Crystal	Space group	System	Method	Remark	Result
MnYCsSe₃	Cmcm	(150) facet	ML-r2SCAN	-	surface energy 0.4 J/m2
CaHBr (001) (P4/nmm) on GaAs (110) (F-43m), fit 2	-	-	ML-r2SCAN+rVV10 with HSE06 band edges	-	valence offset (film less substrate) -2.2 eV
MgKF₃	Pnma	native fluorine interstitial (Fᵢ)	ML-DD-RSH-CAM	further charges may be stable	transition level above valence band (0/-1) 5.5 eV
W (100)/ML WSe₂	-	-	ML-r2SCAN+rVV10 with HSE06 band edges	this method failed a lab check	electron barrier 0.7 eV